Formula; Symmetry; Case; Theory; ΔE for site exchange of a nearby atom pair [eV]
tetragonal ordered MgSn₀.₅Ge₀.₅P₂; I-4; single Ge ↔ Sn site swap, charge: 0; ML-DFT (r2SCAN); 0.1
rhombohedral Sm₃BiO₆; R-3; single Sm ↔ Bi site swap, charge: 0; ML-DFT (r2SCAN); -0.2
HgPoO3; Pnma; Po and Hg on each other's sites, charge: 0; ML-DFT (r2SCAN); 1.2
orthorhombic Ra₃SiO; Imma; single Ra ↔ Si site swap, charge: 0; ML-DFT (r2SCAN); 4.8
mu-Ta₆Co₇; -; single Co ↔ Ta site swap, charge: 0; ML-DFT (r2SCAN); 0.6
Mn7Ge4; P63/mmc; Mn and Ge on each other's sites, charge: 0; ML-DFT (r2SCAN); 1.8
orthorhombic GaAlO₃; Pnma; single Al ↔ Ga site swap, charge: 0; ML-DFT (r2SCAN); 0.1
tetragonal W₅Ga₃; I4/mcm; single Ga ↔ W site swap, charge: 0; ML-DFT (r2SCAN); 1.5
cubic Ru₂NbSi; Fm-3m; single Si ↔ Nb site swap, charge: 0; ML-DFT (r2SCAN); 0.4
orthorhombic Sr₂Mo₂O₅; Pbam; single Sr ↔ Mo site swap, charge: 0; ML-DFT (r2SCAN); 4.3
cubic LuTa₈Ag₆ClO₁₈; Fm-3m; single Cl ↔ Ag site swap, charge: 0; ML-DFT (r2SCAN); 1.9
orthorhombic Ba₂NiSi₃; Fmmm; single Ni ↔ Ba site swap, charge: 0; ML-DFT (r2SCAN); 4.6
monoclinic Ra(BF₄)₂; C2/m; single Ra ↔ B site swap, charge: 0; ML-DFT (r2SCAN); 5.3
triclinic CaSm₃Al₄C₇; P1; single Al ↔ Sm site swap, charge: 0; ML-DFT (r2SCAN); 3.7
cubic Cu₃Nb₄O₁₂; Im-3; single O ↔ Cu site swap, charge: 0; ML-DFT (r2SCAN); 4.0
orthorhombic ZrCoGe; Pnma; single Co ↔ Ge site swap, charge: 0; ML-DFT (r2SCAN); 2.2
LaYO3; Pnma; La and Y on each other's sites, charge: 0; ML-DFT (r2SCAN); 1.1
ScGaN2; P63mc; N and Ga on each other's sites, charge: 0; ML-DFT (r2SCAN); 10.0
hexagonal BaPd₅; P6/mmm; single Ba ↔ Pd site swap, charge: 0; ML-DFT (r2SCAN); 3.5
hexagonal YMgIn; P6₃/mmc; single In ↔ Mg site swap, charge: 0; ML-DFT (r2SCAN); 0.8
tetragonal ordered SrZr₀.₁₂₅Hf₀.₈₇₅O₃; I4mm; single Hf ↔ Zr site swap, charge: 0; ML-DFT (r2SCAN); -0.2
monoclinic AgZnInTe₃; Cm; single Ag ↔ In site swap, charge: 0; ML-DFT (r2SCAN); 0.6
monoclinic CaYFeVO₆; Pc; single Fe ↔ V site swap, charge: 0; ML-r2SCAN+U; 0.0
orthorhombic indium tungstate; -; single In ↔ W site swap, charge: 0; ML-DFT (r2SCAN); 4.9
orthorhombic LiAuGa; Pnma; single Au ↔ Ga site swap, charge: 0; ML-DFT (r2SCAN); 0.5
orthorhombic NiPd₈In₃; Fmmm; single Ni ↔ In site swap, charge: 0; ML-DFT (r2SCAN); 0.4
Rb4KPu3O12; I4/m; K and Pu on each other's sites, charge: 0; ML-DFT (r2SCAN); 3.7
monoclinic La₄In₂O₉; P2₁/c; single In ↔ La site swap, charge: 0; ML-DFT (r2SCAN); 1.2
Cr3Zn; Pm-3n; Cr and Zn on each other's sites, charge: 0; ML-DFT (r2SCAN); 0.9
triclinic ordered Gd₂W₁.₇₅Mo₁.₂₅O₁₂; P1; single W ↔ Gd site swap, charge: 0; ML-DFT (r2SCAN); 4.6
tetragonal La₂Mn₂O₃Te₂; I4/mmm; single La ↔ Mn site swap, charge: 0; ML-DFT (r2SCAN); 3.2
cubic C₃GeO₈; P-43m; single Ge ↔ C site swap, charge: 0; ML-DFT (r2SCAN); 2.7